Rough figures, taken from calculations and perturbed at random

diamond cubic Si, (N<sub>i</sub>–C<sub>Si</sub>) defect complex
functional: approximate HSE
binding energy (positive if they attract) (Fermi level at the valence band's top): 0.58 eV